Estimates, from a fitted model

Here we consider SeI4, which has an ML-estimated formation enthalpy per atom of -0.08 eV/atom.
Here we consider I41/amd TaF4, which has an ML-estimated formation enthalpy per atom of -3.07 eV/atom.
Here we consider Ti$_{0.99}$V$_{0.01}$Fe$_2$Si, which has an ML-estimated hardness of 1293 HV.
Here we consider Al2PtO4, which has an ML-estimated effective electron mass of 7.6 m_e.
Here we consider RbAlTe2, which has an ML-estimated high-frequency dielectric constant of 5.2.
Here we consider GaLa$_{0.1}$C$_{0.9}$O$_3$, which has an ML-estimated bandgap of 5.0 electronvolts.
Here we consider lithium chlorate, which has an ML-estimated elastic stiffness constant C44 of 23.9 GPa.
Here we consider LaNaO$_4$Si, which has an ML-estimated volume per atom of 12.6 Å³ per atom.
Here we consider Sr0.3Ca0.7As6, which has an ML-estimated bandgap of 1.2 electronvolts.
Here we consider BaNi$_4$P$_2$, which has an ML-estimated electrical resistivity of 34.9 μΩ·cm.
Here we consider B$_3$Bi$_3$O$_{13}$Si$_2$, which has an ML-estimated modulus of compression of 104 GPa.
Here we consider Cu$_3$NbS$_{3.97}$Se$_{0.03}$, which has an ML-estimated thermal conductivity k of 6.0 W/(m K).